# Machine-learning estimates for known or invented materials

Compound	Space group	Functional	k-linear conduction-band spin-splitting coefficient [eV Å]
NaZnGaF6	P-31c	ML-r2SCAN + spin-orbit coupling	0.000
monoclinic YPO3	#11	ML-r2SCAN + spin-orbit coupling	0.000
CaSeO3	R-3c	ML-r2SCAN + spin-orbit coupling	0.000
rhombohedral strontium niobium oxide Sr3Nb2O8	#166	ML-r2SCAN + spin-orbit coupling	0.000
monoclinic Cu2HgGeTeS3	#8	ML-r2SCAN + spin-orbit coupling	0.864
orthorhombic francium rubidium fluoride Fr2RbF3	#71	ML-r2SCAN + spin-orbit coupling	0.000
Al2SbTe4	P4/nnc	ML-r2SCAN + spin-orbit coupling	0.000
Sr2ZnO4	I41/a	ML-r2SCAN + spin-orbit coupling	0.000
rhombohedral RbIn(SO4)2	#148	ML-r2SCAN + spin-orbit coupling	0.000
monoclinic tricalcium magnesium disilicate (Ca3MgSi2O8)	#14	ML-r2SCAN + spin-orbit coupling	0.000
triclinic Si10C9Se2Br2O3	#2	ML-r2SCAN + spin-orbit coupling	0.000
Mo2O3(PO4)2	Pnma	ML-r2SCAN + spin-orbit coupling	0.000